Estimates, from a fitted model

# ML-estimated forbidden gap [electron volts]
CsYb0.98CdB0.02S3 [Cmcm, #63]: 2.7
CsGdTe2 [R-3m, #166]: 2.3
P2S2.91O0.09: 3.0
Hg4SnS6: 1.6
Sn0.9Hf0.1O2: 4.1
Ba0.75Sr2.25FeSbO7: 2.4
La2Cd9P8: 0.78
AlGaSe3: 2.7
GaH7K3Se2 [P-1, #2]: 3.8
Sm2ReI2O4: 1.7
Tl3GaSnPbSe6: 1.3
C30O0.06H17.94: 2.0
Ba2Na2Te3: 2.7
Zn0.97Co0.03S [P6_3mc, #186]: 3.6
In32Ir6Se21: 0.9
LiZn0.85LaCd0.15S3: 2.9
Li4Ga2SnS7: 3.1
LaCd4Nd3O10: 3.4
BaSi0.7Ge1.3: 1.0
Fe0.135Al0.0146Ga0.3504In0.5N: 1.7
MgAl2S2O2: 5.0
Ga2ZrS5 [Pnma, #62]: 2.1
Ag2Nd2Ti3O10: 3.0
ZnP1.4N0.6: 1.8